Compound, Space group, Theory, Conduction-band effective mass along c [m_e]
C₃F₇GaS₂, P2₁2₁2₁, ML-r2SCAN+rVV10, 13
praseodymium oxide Pr₂O₃, P3̄m1, ML-r2SCAN+U, 0.9
cesium yttrium oxide Cs₃YO₇, Cmcm, ML-r²SCAN, 4
lithium neodymium selenide LiNdSe₂, R3̄m, ML-r2SCAN+rVV10, 0.6